This document contains no calculations or measurements, only machine-learned estimates of what each named method would give. Some random noise has been added.

For a substitutional P impurity at the S site adjacent to a vanadium interstitial defect in 2H-MoS<sub>2</sub> (P6<sub>3</sub>/mmc, hexagonal), the ML-estimated HSE06 E<sub>b</sub> for neutral defects (isolated defects minus complex) is 1.9 eV.
With ML-estimated r2SCAN+rVV10, the work of separation (relaxed, with the impurity staying on whichever surface gives the lower energy) for the Sn(100)/V-terminated SrVO3(001) (cubic perovskite type) interface after the addition of N at 1/4 monolayer coverage (remark: this method has passed no lab check, and failed one on pairs that react) is 1.2 J m-2.
For a monovacancy with one B and one Zn substituted in its first shell in diamond-cubic germanium (Fd3̄m), the full dissociation energy (cost of separating the cluster into a vacancy and individual dopants, all neutral) at the ML-estimated HSE06 level of theory is 1.0 eV.
For Co at an interstitial site sitting between the Ru film and the SiGe(100) surface (remark: an idealized interface), the ML-estimated r²SCAN bulk-to-interface segregation energy is -2.94 eV.
Evaluating the complex binding energy (neutral pair from neutral constituents, positive = bound) for interstitial N complexed with substitutional Si on the O site in tetragonal tin(II) oxide with ML-estimated HSE06 gives 2.13 eV.
Checked the ML-estimated HSE06 total binding energy for a cluster of two Se substituted next to a vacancy in germanium (remark: all defects neutral) and got 4.62 eV.
For reference, the ML-estimated HSE06 binding energy (positive if they attract) (between neutral defects) for Ru on Ge's site next to interstitial H in diamond-cubic Ge (Fd-3m) is 2.2 eV.
For a system consisting of the H_i defect placed at the NiSi2-on-Ge(111) interface (remark: an idealized interface), the ML-estimated r²SCAN segregation energy (minimum dopant energy over interface sites minus its energy within the semiconductor) is about -0.4 eV.
Using ML-estimated r²SCAN, we find that the interfacial segregation energy (energy at the preferred interface site, taking the semiconductor interior as zero) for an interface between Er5Si3 and Si(100) containing an interstitial Na atom (remark: an idealized interface) is -1.7 eV.
